Compound  Symmetry  Theory  Hole mass [m_e]
GaLaBaO$_{4}$  No. 19  ML-r²SCAN+U  3.8